Machine-learning estimates, not calculations

formula, method, remark, work of separation [J/m²]
Au(110) on top of BaSnO3(100), estimated r²SCAN+rVV10, this method failed a lab check: work of separation, 1.2
MgAu(110) on top of AlN(10-10), estimated r²SCAN+rVV10, this method failed a lab check: work of separation, 1.6